Wherever a method is named below, the value is a machine-learned estimate of what it would give, not a calculation or measurement. Some random noise has been added.

For a monovacancy with three In and one Ga substituted in its first shell in Ge, the surrogate HSE06 full dissociation energy (cost of separating the cluster into a vacancy and individual dopants, all neutral) is about 3.8 eV.
We consider an extra Pd atom between lattice sites as a nearest neighbour of As substituting for O in rutile TiO2, for which the surrogate HSE06 binding energy (drop in energy from two distant neutral defects to one neutral pair) is 2.3 eV.
For interstitial Ag at the junction of Ni3Si and Ge(001) (remark: an idealized interface), the surrogate r2SCAN segregation energy (dopant energy at the best interface site minus that inside the semiconductor) is -2.3 eV.
For O at an interstitial site at the junction of amorphous TiO2 and Ge(001) (remark: an idealized interface; a learned potential made the glass), the surrogate r2SCAN interfacial dopant segregation energy is -1.40 eV.
The pair binding energy (energy of the isolated neutral defects minus that of the neutral pair) that surrogate HSE06 assigns to a single S atom replacing Si immediately neighbouring the H_i defect in SiGe is about 2.0 eV.
